Estimated by a model fitted to DFT

Task: estimate the ML-predicted r2SCAN+rVV10 result for cubic RbH(100) on top of half-Heusler NbFeSb(100).
Answer: work of separation 1.1 J/m²

Q: What does ML-predicted r2SCAN+rVV10 give for bcc Nb(100) on top of WC-type MoP(101̄0)?
A: The work of separation is 4.9 J/m².

Q: What does ML-predicted r2SCAN+rVV10 give for Pd(001) deposited on C49-structured HfSi₂(111) (remark: this method has passed no lab check, and failed one on pairs that react)?
A: The work of separation is 4.4 J/m².

Task: estimate the ML-predicted r2SCAN+rVV10 result for hexagonal Co(101̄1) on top of tetragonal TiAl(110).
Answer: work of separation 4.2 J/m²

Task: estimate the ML-predicted r2SCAN+rVV10 result for cubic NiMnSb(111) on top of orthorhombic Si₂N₂O(110) (remark: this method failed a lab check: work of separation).
Answer: work of separation 2.4 J/m²

Q: What does ML-predicted r2SCAN+rVV10 give for orthorhombic ThSe₂(001) on top of trigonal MgBr₂(0001)?
A: The work of separation is 0.3 J/m².

Q: What does ML-predicted r2SCAN+rVV10 give for I41/amd YSi2(001) on Pm-3m SrTl(100)?
A: The work of separation is 1.9 J/m².

Q: What does ML-predicted r2SCAN+rVV10 give for orthorhombic SnS(100) on top of cubic RbCaF₃(110)?
A: The work of separation is 0.4 J/m².

Task: estimate the ML-predicted r2SCAN+rVV10 result for P4/nmm TaMoN(001) on Fm-3m NbC(100).
Answer: work of separation 3.8 J/m²

Q: What does ML-predicted r2SCAN+rVV10 give for orthorhombic Y₃Ge₅(010) on top of hexagonal WSe₂(0001) (remark: this method failed a lab check: work of separation)?
A: The work of separation is 0.5 J/m².

Task: estimate the ML-predicted r2SCAN+rVV10 result for orthorhombic CuTe(001) on top of hexagonal GaN(0001)B (remark: this method failed a lab check: work of separation).
Answer: work of separation 0.6 J/m²

Task: estimate the ML-predicted r2SCAN+rVV10 result for α-MoGe₂(001) on top of cubic AcH₂(111).
Answer: work of separation 2.1 J/m²

Task: estimate the ML-predicted r2SCAN+rVV10 result for Y(0001) deposited on Al₂O₃(011̄2) (corundum type) (remark: this method failed a lab check: a work of adhesion's change between two substrates).
Answer: work of separation 1.8 J/m²

Q: What does ML-predicted r2SCAN+rVV10 give for P63/mmc Pr(0001) on P42/mnm GeO2(100) (remark: this method failed a lab check: work of separation)?
A: The work of separation is 3.1 J/m².

Task: estimate the ML-predicted r2SCAN+rVV10 result for Pd(111) deposited on B-terminated aluminium diboride-structured ZrB₂(0001) (remark: this method has passed no lab check, and failed one on pairs that react).
Answer: work of separation 4.7 J/m²

Q: What does ML-predicted r2SCAN+rVV10 give for B2 HoMg(100) on top of cubic PrN(100) (remark: this method failed a lab check: work of separation)?
A: The work of separation is 2.5 J/m².